monoclinic O₉P₂Sr₂Ti in Cc, at 300 kelvin; ML-DFT (r2SCAN); κ-weighted median phonon relaxation time 2.34 ps
Ra3ZnTiWO9 in P63mc, at 300 K; ML-DFT (r2SCAN); κ-weighted median phonon relaxation time 9.2 ps
tetragonal EuNaPS₄ in I4₁/acd, at 300 kelvin; ML-DFT (r2SCAN); κ-weighted median phonon relaxation time 12.4 ps
KLiTiO3 in Cmcm, at 300 K; ML-DFT (r2SCAN); κ-weighted median phonon relaxation time 2.57 ps
monoclinic F₆Li₃V in C2/c, at 300 kelvin; ML-r2SCAN+U; κ-weighted median phonon relaxation time 2.85 ps
rhombohedral Ba₂O₆PoTh in R-3, at 300 kelvin; ML-DFT (r2SCAN); κ-weighted median phonon relaxation time 1.04 ps
triclinic CGeS₄ in P1, at 300 kelvin; ML-r2SCAN+rVV10; κ-weighted median phonon relaxation time 9.2 ps
triclinic AsBi₃Hg₃O₁₃Y₃ in P-1, at 300 kelvin; ML-DFT (r2SCAN); κ-weighted median phonon relaxation time 12.2 ps
monoclinic MgNiO₄Pd in P2₁, at 300 kelvin; ML-r2SCAN+U; κ-weighted median phonon relaxation time 27.8 ps
monoclinic O₇₂Sr₁₁V₂₄Zn in Pm, at 300 kelvin; ML-r2SCAN+U; κ-weighted median phonon relaxation time 2.83 ps
triclinic K₂S in P-1, at 300 kelvin; ML-r2SCAN+rVV10; κ-weighted median phonon relaxation time 5.5 ps
Li2Zn2Si4O11 in P-1, at 300 K; ML-DFT (r2SCAN); κ-weighted median phonon relaxation time 6.2 ps
trigonal Ba₃Co₃Fe₃O₁₀ in P3₁21, at 300 kelvin; ML-r2SCAN+U; κ-weighted median phonon relaxation time 9.8 ps
Y8Sc4Te15S3 in P2/m, at 300 K; ML-r2SCAN+rVV10; κ-weighted median phonon relaxation time 11.0 ps
PtP2S6 in C2, at 300 K; ML-r2SCAN+rVV10; κ-weighted median phonon relaxation time 43 ps
monoclinic AsGeSb in P2₁, at 300 kelvin; ML-r2SCAN+rVV10; κ-weighted median phonon relaxation time 45 ps
orthorhombic AsCdSbSi in I2₁2₁2₁, at 300 kelvin; ML-r2SCAN+rVV10; κ-weighted median phonon relaxation time 73 ps
monoclinic O₇Ti₂Tm₂ in C2/m, at 300 kelvin; ML-DFT (r2SCAN); κ-weighted median phonon relaxation time 12.7 ps
triclinic Ce₂F₁₈HfRb₆ in P1, at 300 kelvin; ML-DFT (r2SCAN); κ-weighted median phonon relaxation time 3.65 ps
KFeCr4O8 in F-43m, at 300 K; ML-DFT (r2SCAN); κ-weighted median phonon relaxation time 16.8 ps
Ca7Zr(BO3)6 in R-3, at 300 K; ML-DFT (r2SCAN); κ-weighted median phonon relaxation time 2.31 ps
Tl2ZrF6 in P-3m1, at 300 K; ML-DFT (r2SCAN); κ-weighted median phonon relaxation time 0.86 ps
V4Co5Te5 in I-4, at 300 K; ML-DFT (r2SCAN); κ-weighted median phonon relaxation time 29.7 ps
monoclinic Ba₂CaIn₂P₄ in C2, at 300 kelvin; ML-DFT (r2SCAN); κ-weighted median phonon relaxation time 13.8 ps
trigonal Cr₄O₉Sb₂ in P-3c1, at 300 kelvin; ML-r2SCAN+U; κ-weighted median phonon relaxation time 29.9 ps
orthorhombic AsCsS₅Se in Pmn2₁, at 300 kelvin; ML-r2SCAN+rVV10; κ-weighted median phonon relaxation time 5.3 ps
cubic IrPaSn in F-43m, at 300 kelvin; ML-DFT (r2SCAN); κ-weighted median phonon relaxation time 14.6 ps
triclinic Co₄O₁₂Zr₃ in P-1, at 300 kelvin; ML-DFT (r2SCAN); κ-weighted median phonon relaxation time 10.1 ps
monoclinic O₆Sc₂Te in P2₁/c, at 300 kelvin; ML-DFT (r2SCAN); κ-weighted median phonon relaxation time 10.8 ps
cubic Ba₂HfO₁₂OsZr₃ in Fm-3m, at 300 kelvin; ML-DFT (r2SCAN); κ-weighted median phonon relaxation time 6.2 ps
PdTi2Ni4Sb4 in I-42m, at 300 K; ML-DFT (r2SCAN); κ-weighted median phonon relaxation time 28.8 ps
ZnP2 in P43212, at 300 K; ML-DFT (r2SCAN); κ-weighted median phonon relaxation time 111 ps